Estimates, from a fitted model

Each compound, then its ML-estimated band gap [electron-volts]
Ga0.1La0.9FeO3, 2.29
RuGe0.94Si0.06, 0.20
Te2S1.62Se0.38I3Sb, 1.28
Rb0.9K0.1GeBr3, 2.70
Ni0.08Ba0.92B6, 2.15
Ag2SnCs2S4, 2.79
CaBe2Sb2, 0.69
La0.1215Tb0.0135Ga0.365In0.5P, 1.42